Estimates, from a fitted model

For each compound: ML-estimated bulk modulus [gigapascals]; ML-estimated enthalpy of formation from the elements [eV/atom]; ML-estimated thermal conductivity [W/(m K)]; ML-estimated highest zone-centre phonon frequency [cm⁻¹]
Na0.75CeAg0.25F4, 73 -3.83 1.7 448
Ce8S3.75Cl2O11.25, 106 -3.32 2.6 640
Mo0.07Rh0.93, 269 -0.03 62 242
SnTa6S8, 113 -1.07 2.7 435
GeO4Ti, 215 -2.60 5.0 859
Sn3In4, 41.7 -0.03 20 146
CaIF (P4/nmm), 24.2 -3.03 2.3 345
Tm2SrAl2O7, 184 -3.67 3.5 766
Cr2Zn3Zr3N8, 181 -1.06 5.6 723
MgSe2, 58 -0.99 2.9 291
Ag1.95Li0.05Se, 62 -0.15 0.29 221
CdSn3Rb6P2O10, 27.4 -1.92 0.80 998
F, 4.01 -0.22 2.3 1108
Er2CdSi2, 90 -0.68 17 342
SiMo6Se8, 53 -0.57 1.7 465
Sn2Fe2Nd, 79 -0.36 6.4 241
Sn2Ni2Nd3, 74 -0.66 3.8 197
Tl2MgC2O6, 49.0 -1.67 1.4 1418
Cu2NF, 71 -0.31 5.3 772
ZrNdSb, 76 -0.98 9 189
Ir2SnTi4, 190 -0.73 3.2 329
Cr2YbSb2, 57 -0.44 5.1 239
NaEuCu4As4, 63 -0.47 9 240
Rb3Ag8I11, 11.8 -0.70 0.19 143
CrSeBr, 19.3 -0.86 3.7 294
H2B8Se13, 17.7 -0.19 5.4 1894
Ti3Si0.3Ge0.7C2, 178 -0.90 33 680
H5MgNa3, 28.1 -0.28 4.3 1098
Mn0.1Zn0.9Te, 47.9 -0.57 4.0 212
CoYS3, 78 -1.40 2.4 366
Sc2HoB2Rh5 (P4/mbm), 193 -0.91 22 546
Al3CoLuO7, 194 -3.20 4.0 848